Machine-learning estimates, not calculations

At the surrogate HSE06 level, the Al_Zr-Li_i complex in monoclinic ZrO2 shows a complex binding energy, Al_Zr(-1) + Li_i(+1) → Al_Zr–Li_i(0) of 1 eV.
At the ML-HSE06 level, a substitutional Cl impurity at the O site complexed with a vanadium interstitial in β-Ga₂O₃ (C2/m) shows a pair binding energy (energy cost of separating the pair) for neutral defects of 0.04 eV.
At the ML-predicted HSE06 level, substitutional B on the Mo site immediately neighbouring Al substituting for Mo in 2H-MoS2 (P63/mmc) shows a reaction energy gain for Al_Mo(-2) + B_Mo(-1) → Al_Mo–B_Mo(-3) of -0.04 eV.
According to ML-HSE06, Hf occupying one In site in the first coordination shell of a single S atom replacing O in bixbyite In2O3 (Ia-3) has a binding energy (attraction positive) for Hf_In(+1) + S_O(0) → Hf_In–S_O(+1) of -0.27 eV.
At the ML-estimated HSE06 level, In on Hf's site next to interstitial C in monoclinic HfO2 shows a binding energy (positive if they attract) (In_Hf(-1) + C_i(-3) → In_Hf–C_i(-4)) of -0.39 eV.
At the ML-predicted HSE06 level, substitutional B on the Ga site adjacent to the La-on-Zn substitution in crystalline InGaZnO4, with Ga and Zn ordered in rows shows a fixed-charge binding energy (q = +1) of 0.44 eV.
At the surrogate HSE06 level, a Cl_C substitution next to oxygen at a carbon site in 4H-SiC shows an energy lowering upon pairing, Cl_C(+1) + O_C(+1) → Cl_C–O_C(+2) of 1.03 eV.
At the ML-predicted HSE06 level, a complex of a Li interstitial and an extra, interstitial Na atom in zinc-blende InP shows a binding energy for E_F pinned at mid-gap of -0.27 eV.
According to ML-HSE06, C occupying one Mg site and C at a site normally held by Mg on neighbouring sites in rock-salt MgO has a Fermi-level-dependent binding energy at the valence band's top of 0.59 eV.
According to ML-predicted HSE06, an interstitial N atom and Re occupying one Ga site on neighbouring sites in wurtzite GaN (P63mc) has a charge-neutral pair binding energy of 2.03 eV.
According to ML-HSE06, one Sr atom in place of a host Zr atom as a nearest neighbour of an extra Be atom between lattice sites in Hf0.5Zr0.5O2 in hafnia's polar orthorhombic form, with Hf and Zr in alternate (001) planes has a neutral-state association energy of 7.31 eV.
According to ML-estimated HSE06, a Nb_B substitution next to the N vacancy in cubic BN has a charge-neutral pair binding energy of 5.37 eV.
At the ML-HSE06 level, substitutional F on the O sublattice paired with S replacing an O atom in α-quartz SiO2 shows a binding energy with the Fermi level at mid-gap of 0.59 eV.
According to surrogate HSE06, the Cr_i-F_i pair in c-Si has a binding energy (attraction positive) for Cr_i(+1) + F_i(-1) → Cr_i–F_i(0) of 1.06 eV.
According to surrogate HSE06, Ga substituting for N beside substitutional As on the Si sublattice in β-Si3N4 has an energy gain upon As_Si(+1) + Ga_N(0) → As_Si–Ga_N(+1) of 1.45 eV.
At the ML-HSE06 level, the N_O substitutional defect and one F atom in an interstitial position on neighbouring sites in cubic Y2O3 (Ia-3) shows a binding energy (positive if they attract) (N_O(+4) + F_i(-1) → N_O–F_i(+3)) of 2.41 eV.
At the ML-predicted HSE06 level, a complex of one Cl atom in place of a host O atom and Mg on the Ti sublattice at nearest-neighbour separation in anatase TiO2 shows a binding energy, neutral complex from neutral partners of 3.07 eV.
According to ML-predicted HSE06, the Na_Ga-Na_i pair in zinc-blende GaAs has a binding energy (positive if they attract) (between neutral defects) of 1.88 eV.
According to estimated HSE06, the nearest-neighbour pair of O substituting for Si and Ga substituting for Si in SiGe, ordered as zinc blende (the real alloy is random) has a fixed-charge binding energy for Ga_Si(-1) + O_Si(0) → Ga_Si–O_Si(-1) of 0.25 eV.
At the ML-estimated HSE level, an interstitial vanadium atom neighboring an interstitial K atom in cuprite (dicopper oxide) shows a pairing energy for neutral pair from neutral constituents (isolated defects minus complex) of 0.87 eV.
According to ML-estimated HSE06, the Ta-on-Sn substitution and Ti on the Sn sublattice side by side in rutile SnO2 has an energy gain upon Ta_Sn(+1) + Ti_Sn(+1) → Ta_Sn–Ti_Sn(+2) of -0.11 eV.
According to ML-predicted HSE06, the nearest-neighbour configuration of an interstitial Mn atom and Al substituting for C in C (Fd-3m) has a complex binding energy for total charge +1 of 3.21 eV.
At the ML-estimated HSE06 level, As on Ge's site next to Te on Ge's site in germanium shows a binding energy (Fermi level at the conduction band's bottom) of 0.29 eV.
At the ML-estimated HSE06 level, a single Cu interstitial and the F_As substitutional defect side by side in In0.5Ga0.5As, with In and Ga in alternate (001) planes (the real alloy is mostly random) shows a binding energy associated with F_As(+2) + Cu_i(+1) → F_As–Cu_i(+3) of -0.41 eV.
At the ML-HSE06 level, substitutional beryllium on the hafnium sublattice paired with carbon in place of one hafnium atom in zircon-type HfSiO4 shows a binding energy associated with Be_Hf(+1) + C_Hf(+1) → Be_Hf–C_Hf(+2) of 1.28 eV.
According to ML-HSE06, a complex of a Fe atom occupying a La site and a N interstitial in hexagonal La2O3 has a reaction energy gain for Fe_La(-2) + N_i(-1) → Fe_La–N_i(-3) of 0.4 eV.
At the ML-hybrid DFT (HSE06) level, interstitial Fe next to interstitial vanadium (V, which isn't a vacancy) in wurtzite ZnO (P63mc) shows an association energy (neutral defects, energy released on pairing) of 0.44 eV.
At the ML-estimated HSE06 level, a N_O substitution paired with Nb in place of one Be atom in wurtzite BeO shows a charge-conserving binding energy for N_O(-1) + Nb_Be(-2) → N_O–Nb_Be(-3) of -0.66 eV.
According to ML-estimated HSE06, an empty Sn lattice site with one Co atom in an interstitial position as its nearest neighbour in alpha-SnO (P4/nmm) has a complex binding energy with E_F at mid-gap of 2.29 eV.
According to ML-estimated HSE06, the Ge_Al-Fe_i pair in wurtzite AlN has a binding energy of the neutral pair of 0.84 eV.
At the ML-estimated HSE06 level, the Ge_Ca-Si_Ca complex in alpha-CaF2 shows a fixed-charge binding energy (q = +2) of 1 eV.
At the ML-estimated HSE06 level, the nearest-neighbour pair of Re substituting for Ga and S occupying one P site in zinc-blende GaP (F-43m) shows a defect-pair binding energy for Re_Ga(0) + S_P(+1) → Re_Ga–S_P(+1) of 0.37 eV.